Surrogate-model predictions

With ML-HSE, we obtain for interstitial Cu next to interstitial Cu in wurtzite ZnO (P63mc) a binding energy (positive if they attract) (Cu_i(+1) + Cu_i(+1) → Cu_i–Cu_i(+2)) of -0.16 eV.
With estimated HSE, we obtain for a pair made of a Cr interstitial defect and a Li interstitial defect in AlN (remark: shallow levels aren't counted) a transition level above valence band (0/-1) of 5.42 eV.